Predictions of a model fitted to DFT for possibly hypothetical materials (not first-principles results)

With ML-r²SCAN, we obtain for a neutral O vacancy in Pt2Fe2Al2O9 (space group P-1) (O-rich) a formation energy of 2.87 eV.